a-SiO2/a-HfO2 interface with Nb–Tl oxide interlayer (cation ratio 50:50) by ML-r2SCAN meta-GGA (remark: a learned potential made the glass; this method failed a lab check; the HfO2 is largely crystalline) → threshold voltage shift ΔVth -0.640 V
a-SiO2/a-HfO2 interface with V–Ta oxide interlayer (cation ratio 50:50) by ML-r2SCAN meta-GGA (remark: a learned potential made the glass; this method failed a lab check; the HfO2 is largely crystalline) → threshold voltage shift ΔVth -0.289 V
stack with a mixed oxide of dysprosium (50%) and yttrium (50%) between amorphous SiO2 and amorphous HfO2 at a coverage of 3.6×10¹⁴ cations/cm² by ML-r2SCAN meta-GGA (remark: a learned potential made the glass; this method failed a lab check; the HfO2 is largely crystalline) → threshold voltage shift ΔVth -0.390 V
stack with Gd oxide between amorphous SiO2 and amorphous HfO2 at a coverage of 3.6×10¹⁴ cations/cm² by ML-r2SCAN meta-GGA (remark: a learned potential made the glass; this method failed a lab check; the HfO2 is largely crystalline) → threshold voltage shift ΔVth -0.446 V
amorphous SiO2/HfO2 with an oxide layer of 75% Y and 25% Li by ML-r2SCAN meta-GGA (remark: a learned potential made the glass; this method failed a lab check; the HfO2 is largely crystalline) → threshold voltage shift ΔVth -0.562 V
a-SiO2/a-HfO2 interface with Tl–Pb oxide interlayer (cation ratio 75:25) by ML-r2SCAN meta-GGA (remark: a learned potential made the glass; this method failed a lab check; the HfO2 is largely crystalline) → threshold voltage shift ΔVth -1.106 V
amorphous SiO2/HfO2 with an oxide layer of 75% La and 25% Mo by ML-r2SCAN meta-GGA (remark: a learned potential made the glass; this method failed a lab check; the HfO2 is largely crystalline) → threshold voltage shift ΔVth -0.517 V
a-SiO2/PmO_x/a-HfO2 by ML-r2SCAN meta-GGA (remark: a learned potential made the glass; this method failed a lab check; the HfO2 is largely crystalline) → threshold voltage shift ΔVth -0.546 V
amorphous SiO2/HfO2 with an oxide layer of 75% W and 25% Be by ML-r2SCAN meta-GGA (remark: a learned potential made the glass; this method failed a lab check; the HfO2 is largely crystalline) → threshold voltage shift ΔVth -0.082 V
stack with Nb oxide between amorphous SiO2 and amorphous HfO2 at a coverage of 10.9×10¹⁴ cations/cm² by ML-r2SCAN meta-GGA (remark: a learned potential made the glass; this method failed a lab check; the HfO2 is largely crystalline) → threshold voltage shift ΔVth -0.238 V
a-SiO2/a-HfO2 interface with Pm–Li oxide interlayer (cation ratio 75:25) by ML-r2SCAN meta-GGA (remark: a learned potential made the glass; this method failed a lab check; the HfO2 is largely crystalline) → threshold voltage shift ΔVth -0.675 V
a-SiO2/a-HfO2 interface with C–Li oxide interlayer (cation ratio 75:25) by ML-r2SCAN meta-GGA (remark: a learned potential made the glass; this method failed a lab check; the HfO2 is largely crystalline) → threshold voltage shift ΔVth -0.935 V